Machine-learning estimates (not calculations).

At the ML-HSE06 level, RbY(SO4)2 (space group R-3, #148) shows a predicted electronic band gap Eg with SOC included of 7.61 eV.

At the ML-r²SCAN+U level, SrUBr6 (space group Fm-3m, #225) shows a predicted electronic band gap Eg with SOC included of 1.60 eV.